Rough figures, taken from calculations and perturbed at random.

[approximate HSE06] The Eb for Fermi level at the conduction band minimum (positive if bound) for the Sn–Se complex (Sn_{In}–Se_{P}) in cubic InP (F-43m) is about -0.27 eV.
Property: valence-band edge of the first layer above that of the second layer; system: the Ge–Ga0.5625Al0.4375As heterointerface, (110) orientation, at the in-plane lattice constant of GaAs; approximate HSE06 with spin–orbit coupling value: about 0.81 eV.
The approximate r2SCAN number for the work per unit area to separate the interface without relaxation of a crystalline TiZrC2 gate electrode on a-ZrO2, with 2 interfacial O atoms per nm² (remark: a learned potential made the glass) is 5.01 J/m^2.
If approximate HSE06 is used for C in place of As at the interface of In0.5Al0.5As on In0.5Ga0.5As(001) (1.44×10¹⁴ per cm²), the resulting interface segregation energy with respect to a bulk-like site in In0.5Ga0.5As is about -0.2 eV.
Based on approximate r²SCAN+rVV10 with HSE06 band edges, the conduction-band edge of the film above that of the substrate for the SnO2 (100) [P42/mnm]/HfSe3 (001) [P21/m] interface is estimated at -0.73 eV.
In the approximate r²SCAN+rVV10 with HSE06 band edges description of I4mm Pb2ZrTiO6(100) [perovskite (110)] on Cmc21 Sr2Nb2O7(010), the valence-band edge of the film above that of the substrate is about 1.56 eV.
The short answer is that the approximate r2SCAN ε(0/−2) − Ev for the H–B complex (H_{i}–B_{Si}) in beta-Si3N4 is 3.3 eV.
The predicted Eb for neutral defects (positive if bound) for P on Ge's site next to Sb on Ge's site in diamond-cubic Ge (Fd-3m), using approximate HSE06, is -0.1 eV.
The band line-up shift (Si0.5Ge0.5 minus Ge) that approximate r2SCAN assigns to O in an interfacial interstitial site of the Si0.5Ge0.5/Ge(001) heterostructure (1.55×10¹⁴ per cm²) (remark: the alloy is an ordered stand-in) is 0.1 eV.
For a system consisting of the vacancy–F complex (Vac_{Hf}–F_{O}) in monoclinic HfO2 (P21/c) (remark: the host may rearrange around F_O–v_Hf(0); the host may rearrange around v_Hf(0)), the approximate HSE06 Eb for neutral defects (positive if bound) is about 4.5 eV.
The value we adopt for the approximate r2SCAN diffusion activation energy of Vac_{Pt}-mediated In_{Pt} diffusion in Pt (Fm-3m, fcc) is about 2.01 eV.
For the n-type SBH for a PdSb contact on Si (110) (remark: this method failed its lab check), the approximate r²SCAN with HSE06 band edges value is about 0.47 eV.
Q: What is the approximate r2SCAN work per unit area to separate the interface without relaxation for a Sb3W gate electrode on a-ZrO2 (remark: a learned potential made the glass)? A: 0.5 J/m^2.
The approximate HSE06 energy of the highest-lying transition state in which the impurity atom moves for Vac_{In}-mediated Fe_{In} diffusion in In2O3 (Ia-3, bixbyite, -3 charge state, unpaired electrons: 5) is about 1.54 eV.
For the Sn–F complex (Sn_{Ga}–F_{N}) in hexagonal GaN, we find the approximate r2SCAN Eb for (F_{N}–Sn_{Ga})⁺³ from F_{N}⁺² + Sn_{Ga}⁺¹ (positive if bound) to be -1.2 eV.
The approximate r2SCAN functional places the Em (3D) for K_{i} migration in Y2O3 (Ia-3, bixbyite, +1 charge state) at about 1.49 eV.
Evaluating the ε(+1/−2) − Ev for the vacancy–N complex (Vac_{Zn}–N_{O}) in wurtzite ZnO (remark: N_O–v_Zn can rearrange into a lower defect) with approximate HSE06 gives about 1.95 eV.
Turning to NbNi3 on InP(001) (remark: this method failed its lab check), the approximate r²SCAN with HSE06 band edges n-type SBH amounts to about 0.16 eV.
